Surrogate-model predictions

Crystal, Method, Remark, Result
Mg(10-11)/YInO3(10-10) stack, estimated r²SCAN+rVV10, this method failed a lab check: work of separation, ideal work of separation (W_sep) 1.87 J/m²
V2GaC(10-10)/MgF2(110) stack, estimated r²SCAN+rVV10, this method failed a lab check: work of separation, ideal work of separation (W_sep) 0.79 J/m²
Zr3Ge(100)/hexagonal CuAlO2(10-10) stack, estimated r²SCAN+rVV10, this method failed a lab check: work of separation, ideal work of separation (W_sep) 2.07 J/m²
B-ended MoB2(0001)/Au(001) interface, estimated r²SCAN+rVV10, "this method has passed no lab check, and failed one on pairs that react", separation work 2.44 J/m²
tetragonal MoO2(100)/Ti5Te4(110) stack, estimated r²SCAN+rVV10, -, ideal work of separation (W_sep) 1.06 J/m²
NiSb2(101)/ZnCl2(110) stack, estimated r²SCAN+rVV10, this method failed a lab check: work of separation, ideal work of separation (W_sep) 0.45 J/m²
CuPd(110) on VSi2(11−21) (C40 structure), estimated r²SCAN+rVV10, "this method has passed no lab check, and failed one on pairs that react", separation work 3.52 J/m²
CaCN2(01-12)/HfSe3(10-1) stack, estimated r²SCAN+rVV10, -, ideal work of separation (W_sep) 0.7 J/m²
YbHg(111)/YbIn(111) stack, estimated r²SCAN+rVV10, -, ideal work of separation (W_sep) 2.28 J/m²
Pm-3m Cu3Au(110) on Pm-3m ThTe(111), estimated r²SCAN+rVV10, -, ideal work of separation (W_sep) 3.1 J/m²
Fm-3m InTe(100) on P-4m2 CdZnTe2(100) [zincblende (110)], estimated r²SCAN+rVV10, this method failed a lab check: work of separation, ideal work of separation (W_sep) 0.42 J/m²
AlF3(01-12)/trigonal SiO2(10-11) stack, estimated r²SCAN+rVV10, -, ideal work of separation (W_sep) 1.45 J/m²